cubic Pb (111) contact to cubic BeSe (110); ML-r2SCAN+rVV10 with HSE06 band edges (remark: this method failed a lab check); n-SBH 1.19 eV
tetragonal IrO2 (110) contact to cubic BeSe (100); ML-r2SCAN+rVV10 with HSE06 band edges (remark: this method failed a lab check); n-SBH 2.60 eV
C2/m TaTe2(20-1) on Pnna BiTaO4(010); ML-r2SCAN+rVV10 with HSE06 band edges (remark: this method failed a lab check); n-SBH 3.13 eV
hexagonal Pd2Si (10-10) contact to rhombohedral CsGeI3 (11-20); ML-r2SCAN+rVV10 with HSE06 band edges (remark: this method failed a lab check); n-SBH 0.65 eV
Fm-3m ScAs(100) on Pmc21 AlInN2(010) [wurtzite (10-10)]; ML-r2SCAN+rVV10 with HSE06 band edges (remark: this method failed a lab check); n-SBH 0.68 eV
Pm-3m ScPt3(100) on P-421m AgYTe2(001), fit 2; ML-r2SCAN+rVV10 with HSE06 band edges (remark: this method failed a lab check); n-SBH 0.62 eV
cubic LaB6 (111) contact to trigonal Mg4Nb2O9 (0001); ML-r2SCAN+rVV10 with HSE06 band edges (remark: this method failed a lab check); n-SBH 1.42 eV
orthorhombic SrSn (001) contact to tetragonal Bi2O2Se (112); ML-r2SCAN+rVV10 with HSE06 band edges (remark: this method failed a lab check); n-SBH -0.66 eV
monoclinic MoTe2 (001) contact to cubic ZnGa2O4 (111); ML-r2SCAN+rVV10 with HSE06 band edges (remark: this method failed a lab check); n-SBH 2.98 eV
Fd-3m LaRh2(110) on Pm-3m RbAu(110); ML-r2SCAN+rVV10 with HSE06 band edges (remark: this method failed a lab check); n-SBH -0.14 eV
Pm-3m LiTl(110) on F-43m InP(110); ML-r2SCAN+rVV10 with HSE06 band edges (remark: this method failed a lab check); n-SBH 0.28 eV
P63/mmc Ru(0001) on P63/mmc InGaO3(10-10); ML-r2SCAN+rVV10 with HSE06 band edges (remark: this method failed a lab check); n-SBH 0.46 eV